Estimates, from a fitted model

# ML-estimated average volume per atom [Å³ per atom]; ML-estimated enthalpy of formation [eV/atom]; ML-estimated bulk modulus [GPa]; ML-estimated Debye temperature Θ_D [kelvins]; ML-estimated total thermal conductivity [W/(m K)]
Ba3P1.7Mo0.3O8.1 16.10, -3.1, 67, 338, 1.99
Pb2AuO3F 16.91, -1.1, 53, 180, 1.14
Cd4LiAs3 23.0, -0.29, 52, 217, 2.24
AuPb 23.8, -0.11, 65, 124, 45.2
P21/c Ca2CdSO6 13.02, -2.4, 88, 409, 1.91
Sc6ZnNi3O13 11.36, -3.0, 180, 560, 5.2
Sn5Li4O12 (No. 2) 11.15, -2.1, 118, 491, 7.7
Mn4Yb8Ba5O21 14.08, -3.2, 113, 331, 2.84